Estimated by a model fitted to DFT

ML-estimated r²SCAN+rVV10 predicts that an orthorhombic YSi(111)/orthorhombic SrHfO$_{3}$(001) junction (remark: this method failed a lab check: work of separation) has a work of separation of 1.71 J/m2.